Machine-learning estimates, not calculations

formula  space group  system  theory  remark  result
HfSiO4  -  Ag interstitial, q = +2, zircon-type  ML-predicted HSE06  -  diffusion barrier 0.32 eV
α-quartz SiO2  -  P_O-H_i complex  estimated HSE06  -  binding energy of the pair in charge state +2 -0.43 eV
wurtzite AlN  -  vacancy left by a missing N atom adjacent to one Lu atom in place of a host Al atom  ML-HSE06  shallow levels aren't counted  (+3/+2) level measured from the valence band maximum 0.71 eV
fluorite CeO2  -  Ta atom occupying a Ce site next to the Ce vacancy  surrogate HSE06  -  binding energy for Ta_Ce(+1) + v_Ce(-4) → Ta_Ce–v_Ce(-3) 1.12 eV
α-Al2O3  R-3c  one B atom in place of a host Al atom immediately neighbouring a single Si atom replacing Al  estimated HSE06  -  Fermi-level-dependent binding energy at the conduction band's bottom 0.68 eV
diamond-cubic Ge  Fd-3m  Te-on-Ge substitution and the Zn_Ge substitutional defect on neighbouring sites  ML-estimated HSE06  -  binding energy (positive if they attract) (Te_Ge(+2) + Zn_Ge(-2) → Te_Ge–Zn_Ge(0)) 1.45 eV
m-HfO2  -  N on O's site next to a vacancy of O  ML-HSE06  -  binding energy of the pair in charge state +7 -1.41 eV
fluorite CaF2  -  Zr interstitial with charge +4  estimated r2SCAN  -  hopping barrier for long-range diffusion 2.91 eV
bulk 2H-MoS2  -  vacancy of Mo next to interstitial Mn  estimated HSE06  shallow levels aren't counted  +1/0 charge-state transition energy above the VBM 0.07 eV
wurtzite GaN  -  K in place of one Ga atom paired with a Be atom at an interstitial site  ML-HSE06  -  E_B (neutral) 6.8 eV
SrTiO3  I4/mcm  F migration by the vacancy mechanism, tetragonal, on O's site, paired with a vacancy of O, charge +3  ML-estimated HSE06  -  migration energy 0.66 eV
wurtzite ZnO  -  1NN complex of substitutional Br on the O site with As occupying one Zn site  surrogate HSE06  -  defect-pair binding energy for As_Zn(+1) + Br_O(+1) → As_Zn–Br_O(+2) -0.44 eV
Si2N2O  Cmc21  mobile interstitial S in charge state +2, orthorhombic  ML-estimated r2SCAN  -  migration barrier 1.01 eV
zinc-blende InP  -  nearest-neighbor pair of K replacing an In atom and As in place of one In atom  surrogate HSE06  shallow levels aren't counted  E(+2/+1) − E_VBM 0.03 eV
HfZrO4  Pc  single In atom replacing Hf paired with Mn on the Hf sublattice at nearest-neighbour distance, an ordered alloy  ML-estimated HSE06  -  E_B (neutral) 0.63 eV
α-BeO  -  C_O-V_Be complex  estimated HSE06  shallow levels aren't counted  location of ε(-2/-4) above the valence band edge 5.87 eV